According to ML-r²SCAN with hybrid band edges, 4H-SiC covered by a-Si0.6Tb0.4O1.8 (remark: a learned potential made the glass; this method failed a lab check; 4f levels left out) has an electron barrier of 1.86 eV. At the ML-r²SCAN with hybrid band edges level, WS2 monolayer covered by a-Ga0.7Pr0.3O1.5 (remark: a learned potential made the glass; this method failed a lab check; 4f levels left out) shows an electron barrier of 1.21 eV. At the ML-r²SCAN with hybrid band edges level, Si covered by a-Ti0.8La0.2O1.9 (remark: a learned potential made the glass; this method failed a lab check) shows an electron barrier of 0.39 eV. At the ML-r²SCAN with hybrid band edges level, InGaAs2 covered by a-TaGaN3 (remark: a learned potential made the glass; this method failed a lab check) shows an electron barrier of 1.31 eV.